Machine-learning estimates, not calculations

Q: What does estimated HSE06 give for Se migration by the interstitial mechanism in ZrO2 (P21/c) (monoclinic, charge 0)?
A: The migration barrier is 1.96 eV.